MgHg₂Te₃ (space group #9), Mg_Te center, in the growth that favours it most; ML-r2SCAN+rVV10 with HSE06 band edges (remark: further charges may be stable); formation energy with Fermi level in mid gap: 1.84 eV
Ba2Sr4Mg9O15 (space group Pm-3m); ML-r2SCAN meta-GGA; hole mass: 1.66 m_e
Lu₀.₆Ho₀.₄O₁.₂₉N₀.₁₄/MoTe₂ monolayer insulator-semiconductor interface; ML-r2SCAN with hybrid band edges (remark: a learned potential made the glass; this method failed a lab check; 4f levels left out); electron barrier: 2.59 eV
Tm₅VZn₁₃GePb₃ (space group #12); ML-r2SCAN meta-GGA; shear modulus: 41.1 GPa
PdSb (space group P63/mmc); ML-r2SCAN+rVV10; bulk modulus: 123 GPa
B₄CF₈ (space group #82); ML-r2SCAN meta-GGA; electron effective mass: 0.97 electron masses
Sb (antimony) (space group #166), isolated Nb impurity; ML-r2SCAN+rVV10; heat of solution from its element: 1.64 eV
Ag₂ZnGeSe₂S₂ (space group #4), (101̄)-oriented surface; ML-RPBE; adsorption energy of O by RPBE: 1.84 eV
Ti3Sn2V(PO4)6 (space group R3), (0001) surface; ML-r2SCAN meta-GGA; ionization energy: 4.32 eV
CsRbCd2Br6 (space group R32); ML-r2SCAN+rVV10; electron effective mass: 0.34 electron masses
PaNbO5 (space group C2/c); ML-r2SCAN meta-GGA; hole mass: 1.64 m_e
InWO₂ (space group #12); ML-r2SCAN+U; formation energy: -1.43 eV per atom